Learned estimates of DFT results for possibly hypothetical materials (not simulated directly)

ML-HSE06 with spin–orbit coupling run on junction between GaP and Al₀.₅₆₂₅Ga₀.₄₃₇₅As₀.₆₈₇₅P₀.₃₁₂₅ (substrate: In₀.₃₁₂₅Ga₀.₆₈₇₅As(001)) (remark: this method failed a lab check) finished: electron barrier from the first layer into the second = 0.2 eV